ML estimates for materials that may not exist.

Q: What does ML-r²SCAN give for triclinic IrAu6Cu (space group P-1, No. 2)?
A: The elastic constant (C11) is 211 GPa.

Task: estimate the ML-HSE06 result for monoclinic La6IrH11 (space group C2/m, No. 12).
Answer: predicted band gap with spin-orbit coupling 0.1 eV

Q: What does ML-r²SCAN give for sodalite (Na4Al3Si3O12Cl)?
A: The elastic constant (C11) is 95 GPa.

Q: What does ML-r²SCAN give for orthorhombic Ba4Pd3Zr (space group Pmm2, No. 25)?
A: The rms Fermi velocity is 2.9 ×10⁵ m/s.